Mg5Au2O8 (I4/mmm, #139); ML-r²SCAN; mean longitudinal polar phonon 61.5 meV
Lu2GeO5 (C2/c, #15); ML-r²SCAN; mean longitudinal polar phonon 59.5 meV
Zr8MnCo3Sb8Pd4 (I4, #79); ML-r²SCAN; mean longitudinal polar phonon 30.1 meV
BaSnSi3O9 (P-6c2); ML-r²SCAN; mean longitudinal polar phonon 54.7 meV
BaSr2Sc3In3O12 (C2, #5); ML-r²SCAN; mean longitudinal polar phonon 61.3 meV
MgPbO3 (R3c, #161); ML-r²SCAN; mean longitudinal polar phonon 64.4 meV
BaTa6O16 (Cm, #8); ML-r²SCAN; mean longitudinal polar phonon 77.2 meV
CsInS2 (P6_3/mmc, #194); ML-r2SCAN+rVV10 and r2SCAN; mean longitudinal polar phonon 31.1 meV